Properties predicted by machine learning (not calculations).

crystal  space group  case  method  result
orthorhombic Fe₃Pd₂Pt  #47  (011) facet  ML-RPBE  RPBE ΔE_ads(*O) -0.17 eV
K5RaBi2P  Pnma  -  ML-HSE06  predicted band gap 0.79 eV